## SrCdSeS (R3m)
ML-r2SCAN meta-GGA results
shear modulus: 18.2 GPa